## Ni12AlBi3 in P4/mmm
ML-r2SCAN meta-GGA results
σ_abs/V for a small spherical nanoparticle in water at λ = 700–1350 nm: 3.3 μm²/μm³

## Co4ZnGa3 in P4/mmm
ML-r2SCAN meta-GGA results
σ_abs/V for a small spherical nanoparticle in water at λ = 700–1350 nm: 5.4 μm²/μm³

## Ca3ZnGa10Ru2 in I41/amd
ML-r2SCAN meta-GGA results
σ_abs/V for a small spherical nanoparticle in water at λ = 700–1350 nm: 5.1 μm²/μm³

## VRhZn2 in C2
ML-r2SCAN meta-GGA results
σ_abs/V for a small spherical nanoparticle in water at λ = 700–1350 nm: 3.5 μm²/μm³

## CuIr6Pd in P4/mmm
ML-r2SCAN meta-GGA results
σ_abs/V for a small spherical nanoparticle in water at λ = 700–1350 nm: 1.7 μm²/μm³

## Zn5CuPd3Rh6 in Fm-3m
ML-r2SCAN meta-GGA results
σ_abs/V for a small spherical nanoparticle in water at λ = 700–1350 nm: 4.7 μm²/μm³

## Y3ZrPd12 in P4/mmm
ML-r2SCAN meta-GGA results
σ_abs/V for a small spherical nanoparticle in water at λ = 700–1350 nm: 3.6 μm²/μm³

## CaAu4Al3 in P4/mmm
ML-r2SCAN meta-GGA results
σ_abs/V for a small spherical nanoparticle in water at λ = 700–1350 nm: 2.6 μm²/μm³

## Sc7MnCrNiGe5 in Pm
ML-r2SCAN meta-GGA results
σ_abs/V for a small spherical nanoparticle in water at λ = 700–1350 nm: 5.2 μm²/μm³

## Ca5Al3Ga4Ag5 in P4/mmm
ML-r2SCAN meta-GGA results
σ_abs/V for a small spherical nanoparticle in water at λ = 700–1350 nm: 4.8 μm²/μm³

## TiMnPd14 in P4/mmm
ML-r2SCAN meta-GGA results
σ_abs/V for a small spherical nanoparticle in water at λ = 700–1350 nm: 3.5 μm²/μm³

## MgFeAl5 in P4/mmm
ML-r2SCAN meta-GGA results
σ_abs/V for a small spherical nanoparticle in water at λ = 700–1350 nm: 3.3 μm²/μm³

## Y3Mg3Au2Cu in P-62m
ML-r2SCAN meta-GGA results
σ_abs/V for a small spherical nanoparticle in water at λ = 700–1350 nm: 5.3 μm²/μm³

## Ti5WIr4 in P4/mmm
ML-r2SCAN meta-GGA results
σ_abs/V for a small spherical nanoparticle in water at λ = 700–1350 nm: 4.5 μm²/μm³

## Ag4HgCl8 in P-1
ML-r2SCAN+U+rVV10 results
σ_abs/V for a small spherical nanoparticle in water at λ = 700–1350 nm: 14 μm²/μm³

## Ba8Sn6Bi5Au4 in Fmmm
ML-r2SCAN+rVV10 results
σ_abs/V for a small spherical nanoparticle in water at λ = 700–1350 nm: 5.5 μm²/μm³

## Ti23Se12 in C2/m
ML-r2SCAN meta-GGA results
σ_abs/V for a small spherical nanoparticle in water at λ = 700–1350 nm: 4.9 μm²/μm³

## BaAgTe2Se4 in I-42m
ML-r2SCAN+rVV10 results
σ_abs/V for a small spherical nanoparticle in water at λ = 700–1350 nm: 7.8 μm²/μm³

## Sc3Rh3Ge2Si in P-62m
ML-r2SCAN meta-GGA results
σ_abs/V for a small spherical nanoparticle in water at λ = 700–1350 nm: 4.8 μm²/μm³

## Y3AuH3 in Cmm2
ML-r2SCAN meta-GGA results
σ_abs/V for a small spherical nanoparticle in water at λ = 700–1350 nm: 10 μm²/μm³

## Y5Pd2As in I4/mcm
ML-r2SCAN meta-GGA results
σ_abs/V for a small spherical nanoparticle in water at λ = 700–1350 nm: 6.1 μm²/μm³

## CaTiNbIr2 in I-4m2
ML-r2SCAN meta-GGA results
σ_abs/V for a small spherical nanoparticle in water at λ = 700–1350 nm: 7.5 μm²/μm³

## Ni2PtZn4 in I4/mmm
ML-r2SCAN meta-GGA results
σ_abs/V for a small spherical nanoparticle in water at λ = 700–1350 nm: 4.3 μm²/μm³

## Fe2ScSbS5 in P-3m1
ML-r2SCAN+rVV10 results
σ_abs/V for a small spherical nanoparticle in water at λ = 700–1350 nm: 5.1 μm²/μm³